Estimates, from a fitted model

# ML-estimated static dielectric constant; ML-estimated highest phonon frequency [cm-1]
O11S4Y2 (C2/c, No. 15): 7.4 1144